Properties predicted by machine learning for possibly hypothetical materials (not first-principles results)

[ML-HSE06] NaLi2B3C3 (Pnma, no. 62): optical dielectric constant = 8
[ML-r2SCAN] AgBi3O6 (P2/m, no. 10): me* = 1.5 mₑ
[ML-r2SCAN+rVV10 with HSE06 band edges] GaIrSe3 (R3m, no. 160), V_Ga, at the allowed chemical potentials that minimize its formation energy (remark: further charges may be stable): formation energy with the Fermi level at midgap = 1.1 eV
[ML-r2SCAN] samarium metal (R-3m, no. 166), (01-18) facet: surface energy γ = 0.9 J/m²
[ML-r2SCAN with HSE06 band edges] PdSi on GaN(10-10) (remark: this method failed a lab check): Schottky barrier height for electrons = 0.8 eV
[ML-r2SCAN] Na2AlBO4 (I-4, no. 82), V_O^×, O-rich: ΔEf = 6.5 eV
[ML-r2SCAN and r2SCAN+rVV10] CsAgI2 (Cmcm, no. 63): static k value = 7
[ML-HSE06] Mg3BiN (Pm-3m, no. 221), (100) facet, from the bulk band edges: ionization energy = 4.3 eV
[ML-HSE06] a-S0.47Te0.26Ga0.14Sb0.13 (remark: a learned potential made the glass): predicted band gap Eg excluding band-tail states = 1.5 eV
[ML-r2SCAN] hafnium metal (P63/mmc, no. 194), dilute Bi impurity: ΔH_sol (elemental solute reference) = -0.2 eV
[ML-HSE06 + SOC] Al0.5Ga0.5As/Si on InAs(001) (remark: this method failed a lab check): valence band offset ΔEv (positive if lower in Si) = -0.2 eV
[ML-r2SCAN] CdGeS3 (P-1, no. 2), temperature: 300: lattice contribution to the thermal conductivity at 300 K (directional average, single isotope per element, r2SCAN + BTE) = 1.5 W/mK